Q: What does ML-r²SCAN+U give for NaFeSc2O5 in P-6m2?
A: The magnetisation is 0.002 T.

Task: estimate the ML-r²SCAN result for Lu12Nb3OsO28 in P1.
Answer: magnetisation 0.030 T